Surrogate-model predictions for materials that may not exist (not first-principles results).

1. MoCoPt6 (space group P4/mmm): ML-r2SCAN cohesive energy with spin-orbit coupling 5.32 eV/atom
2. Tm4GeSe3 (space group Pm): ML-r²SCAN+rVV10 reflectance (650 nm) 25.3 %
3. LaMnPdGe2 (space group I-4m2): ML-r2SCAN elastic constant (C12) 56 GPa
4. SrRhBiF (space group P4/nmm): ML-r2SCAN Poisson ratio 0.309